A fitted model's guesses for possibly hypothetical materials (not calculations)

BeCd2ZnTe4 (beryllium cadmium zinc telluride) (I-4) (carriers: electrons) was studied in ML-HSE06 with spin-orbit coupling where it matters, over all directions, where its m_e* equals 0.14 m_0. K2BaBr4 (potassium barium bromide) (Pbam) was studied in ML-r2SCAN+rVV10, where its m_e* equals 0.4 m_0. LiCu3HfTe4 (lithium copper hafnium telluride) (Cc) was studied in ML-DFT-r2SCAN, where its m_e* equals 1.1 m_0. Ba2Ru3O8 (barium ruthenium oxide) (C2/m) was studied in ML-r2SCAN, without spin-orbit coupling, over all directions, where its m_e* equals 8 m_0. TlSbO2 (P63/mmc) was studied in ML-r2SCAN+U, where its m_e* equals 0.4 m_0. SrMnH4 (strontium manganese hydride) (Cmc21) was studied in ML-r2SCAN+U, where its m_e* equals 1.7 m_0. Within ML-r2SCAN+U, CsAm4TlO12 (P-1) is found to have a m_e* of 5 m_0. Rb6Sr3AsClO11 (P1) was studied in ML-r2SCAN+rVV10, where its m_e* equals 0.6 m_0. BaMn(PO4)2 (P-1) was studied in ML-r2SCAN+U, where its m_e* equals 12 m_0. Mo5As4H26C18N6 (P42/mnm) was studied in ML-r2SCAN+rVV10, where its m_e* equals 5 m_0. K2CeF6 (potassium cerium fluoride) (P-3m1) was studied in ML-DFT-r2SCAN, where its m_e* equals 48 m_0. Within ML-r2SCAN+U, Gd2IrO5 (gadolinium iridium oxide) (P42/m) is found to have a m_e* of 4 m_0.